Neural-network predictions for materials that may not exist (not first-principles results).

ML-r2SCAN gives Ag4Cr4ZnSc5Mg [I-4m2] a modulus of rigidity (G) of 36.8 GPa.
ML-r2SCAN predicts that Co3Bi2TePd3 [P-62m] has an estimated bandgap of 0.00 eV.
ML-r2SCAN+rVV10 predicts that NpPb2Tl3Se6 [P1] has an estimated bandgap of 0.52 eV.
ML-r2SCAN+rVV10 predicts that P31c Si3N4(10-10) on P4mm PbTiO3(100) (remark: this method failed a lab check) has an ideal work of separation of 2.59 J/m².
ML-r2SCAN+rVV10 gives the (13-3) surface of AlGa2As3 [Cc] an IP of 5.35 eV.
ML-r2SCAN with HSE06 band edges gives the point defect Li_Sr in ordered Sr0.5Ca0.5S3 [C2] (remark: further charges may be stable) a charge-state transition level (0/-1) referenced to the VBM of 0.47 eV.
ML-r2SCAN+rVV10 predicts that a film of orthorhombic Ag2SO4 (001) on trigonal SiO2 (10-10) (remark: this method failed a lab check) has an ideal work of separation of 1.94 J/m².
an ML model of the study of adsorption in HSE06 (starting from r2SCAN's structures) gives a (10-10) slab of PtAcSi [P-62m] a HSE06 adsorption energy of H2O of -0.76 eV.
ML-r2SCAN predicts that GaZn6Au5 [Cmmm] has an estimated bandgap of 0.00 eV.
ML-HSE06 predicts that the (110) surface of Ba5Ir2O10 [C2221] (from the bulk band edges) has an IP of 3.81 eV.
ML-r2SCAN+rVV10 with HSE06 band edges gives monolayer SnS2 on Ag(111) (remark: this method failed a lab check) an n-type Schottky barrier height of 0.14 eV.
ML-r2SCAN+rVV10 with HSE06 band edges gives Ta2O5 (100) covered by Bi (0001) an n-type Schottky barrier height of 0.51 eV.
ML-HSE06 + SOC gives the interface of In0.5625Al0.1875Ga0.25P with Zn0.75Cd0.25S0.8125Te0.1875 on InP(001) (remark: this method failed a lab check) a conduction band offset (Zn0.75Cd0.25S0.8125Te0.1875 relative to In0.5625Al0.1875Ga0.25P) of -0.11 eV.
ML-r2SCAN predicts that the (101) surface of KSi4O8 [I4/m] has a surface energy γ of 0.78 J/m².
ML-r2SCAN+rVV10 gives CdCs4Br6 [R-3c] (temperature: 300 K) an isotopically pure lattice thermal conductivity of 0.38 W/m-K.
ML-r2SCAN+rVV10 predicts that Al8Ga3MnSb12 [P4/mmm] has a modulus of rigidity (G) of 22.1 GPa.